{"compound": "melt-quenched amorphous As26Ta7Ge67", "method": "ML-r2SCAN+rVV10", "remark": "a learned potential made the glass", "Young's modulus [GPa]": 65}
{"compound": "ordered Cs0.5Rb0.5ScO2", "space_group": "Pc, monoclinic", "system": "Ga_Sc center", "method": "ML-HSE06", "remark": "further charges may be stable", "(+/0) CTL above the VBM [eV]": 0.59}
{"compound": "MgBeZn2S4", "space_group": "I-42m, tetragonal", "system": "V_S center, Δμ at the growth limit of lowest defect ΔHf", "method": "ML-r2SCAN with HSE06 band edges", "remark": "further charges may be stable", "midgap formation energy [eV]": 2.28}
{"compound": "Bi2(SeTe3)2(SeTe4)", "space_group": "C2/c, monoclinic", "method": "ML-G0W0 with spin-orbit coupling", "estimated electronic band gap [eV]": 0.61}
{"compound": "Pt(001) bonded to NaTaO3(010) (orthorhombic perovskite structure)", "method": "ML-r2SCAN+rVV10", "remark": "this method failed a lab check", "interfacial work of separation [J m-2]": 0.81}
{"compound": "melt-quenched amorphous Ta47In4Se49", "method": "ML-r2SCAN+rVV10", "remark": "a learned potential made the glass", "density [g/cm³]": 9.84}
{"compound": "melilite-type Ba2MnGe2O7", "system": "at a temperature of 300 K", "method": "ML-r2SCAN+U", "κL (isotopically pure) [W/m-K]": 1.80}
{"compound": "Ag2ZnGeS4", "space_group": "Pc", "system": "Ag and Zn on each other's sites, charge: 0", "method": "ML-r²SCAN", "formation energy of a close antisite pair [eV]": 0.47}